Estimated by a model fitted to DFT

surrogate r2SCAN+rVV10 run on P4/nmm LaSF(001) covered by F-43m AlAs(110) finished: work of separation = 0.51 J/m²
surrogate r2SCAN+rVV10 run on P4/mmm TiAlN2(110) [rock salt (100)] covered by P6/mmm La10Si8O3(10-10) finished: work of separation = 1.17 J/m²
surrogate r2SCAN+rVV10 run on R-3m PdCoO2(01-15) covered by P4/mmm NbIr(101) finished: work of separation = 3.59 J/m²
surrogate r2SCAN+rVV10 run on P-6m2 ZrTe(11-20) covered by P6422 TaSi2(10-10) finished: work of separation = 2.39 J/m²
surrogate r2SCAN+rVV10 run on P63/mmc Zr(0001) on Fm-3m CaO(100) (remark: this method failed a lab check: work of separation) finished: work of separation = 1.11 J/m²
surrogate r2SCAN+rVV10 run on R3m MoS2(0001) covered by Pnma CaZrO3(100) finished: work of separation = 0.46 J/m²
surrogate r2SCAN+rVV10 run on Fm-3m PaN(111) on I4/mcm Hf2Si(211) finished: work of separation = 3.2 J/m²
surrogate r2SCAN+rVV10 run on R-3c Ti2O3(01-12) covered by Fm-3m ZrB12(100) finished: work of separation = 2.71 J/m²